Estimates, from a fitted model

Table. ML-estimated band-gap energy [eV].
BiH₆IO₄: 3.06
NaGdTe2: 2.13
CdSiSb₂: 0.99
Al₀.₈₇₈In₀.₁₂₂P₀.₀₅Sb₀.₉₅: 1.49
ScCu(AsSe₃)₂: 1.02
KSmSiSe₄ [P2₁]: 2.60
YCd₂GaS₅ [Cmc2₁]: 2.83
BiIS0.71Te0.29 [Pnma]: 1.14
Nd₂Ho₂Br₂O₅: 4.98
Rb2ZrCl4I2: 2.87
BaLa2Cu2O6: 1.65
In₀.₉₆Ni₀.₀₄TaO₄: 4.65
K₄InSbBr₁₂: 2.43
La1.86In0.14O3: 5.25
KBiF2Se6: 1.53
HgK₂Se₈Sn₃: 1.90